Estimates from a network trained on simulations for real and hypothetical materials (not calculations).

- two-layer Th$_{2}$Se$_{6}$I: ML-r2SCAN+rVV10 (remark: this method failed a lab check) work of separation 0.311 J/m^2
- bilayer NbCo2S3: ML-r2SCAN+rVV10 (remark: this method failed a lab check) work of separation 0.347 J/m^2
- two-layer Nb$_{2}$PdTe$_{6}$: ML-r2SCAN+rVV10 (remark: this method failed a lab check) work of separation 0.360 J/m^2
- bilayer Mg(OH)2: ML-r2SCAN+rVV10 (remark: this method failed a lab check) work of separation 0.553 J/m^2
- two-layer V$_{2}$NiSe$_{4}$: ML-r2SCAN+rVV10 (remark: this method failed a lab check) work of separation 0.375 J/m^2
- two-layer TaCl$_{2}$Te$_{2}$: ML-r2SCAN+rVV10 (remark: this method failed a lab check) work of separation 0.257 J/m^2
- bilayer Cu2Se5 (group 15): ML-r2SCAN+rVV10 (remark: this method failed a lab check) work of separation 0.411 J/m^2
- two-layer TaFeTe$_{3}$: ML-r2SCAN+rVV10 (remark: this method failed a lab check) work of separation 0.334 J/m^2
- bilayer Ta2MnS6: ML-r2SCAN+rVV10 (remark: this method failed a lab check) work of separation 0.332 J/m^2
- two-layer InPS$_{3}$: ML-r2SCAN+rVV10 (remark: this method failed a lab check) work of separation 0.238 J/m^2
- bilayer Nb2NaTe4: ML-r2SCAN+rVV10 (remark: this method failed a lab check) work of separation 0.398 J/m^2
- bilayer CrP2S7: ML-r2SCAN+rVV10 (remark: this method failed a lab check) work of separation 0.222 J/m^2
- two-layer HfSnS$_{6}$: ML-r2SCAN+rVV10 (remark: this method failed a lab check) work of separation 0.296 J/m^2
- bilayer ZnBr3 (group 12): ML-r2SCAN+rVV10 (remark: this method failed a lab check) work of separation 0.206 J/m^2
- two-layer V$_{2}$Se: ML-r2SCAN+rVV10 (remark: this method failed a lab check) work of separation 0.489 J/m^2
- two-layer I$_{2}$O$_{3}$: ML-r2SCAN+rVV10 (remark: this method failed a lab check) work of separation 0.482 J/m^2
- two-layer ThTe$_{2}$I$_{2}$: ML-r2SCAN+rVV10 (remark: this method failed a lab check) work of separation 0.214 J/m^2
- two-layer AgSe$_{2}$Br: ML-r2SCAN+rVV10 (remark: this method failed a lab check) work of separation 0.287 J/m^2
- bilayer ScCl3: ML-r2SCAN+rVV10 (remark: this method failed a lab check) work of separation 0.162 J/m^2
- two-layer Cd$_{2}$N: ML-r2SCAN+rVV10 (remark: this method failed a lab check) work of separation 0.432 J/m^2
- bilayer InGeTe: ML-r2SCAN+rVV10 (remark: this method failed a lab check) work of separation 0.253 J/m^2
- bilayer PbF4: ML-r2SCAN+rVV10 (remark: this method failed a lab check) work of separation 0.437 J/m^2
- bilayer ZrNbTe4: ML-r2SCAN+rVV10 (remark: this method failed a lab check) work of separation 0.364 J/m^2
- two-layer NaReO$_{2}$F$_{4}$: ML-r2SCAN+rVV10 (remark: this method failed a lab check) work of separation 0.296 J/m^2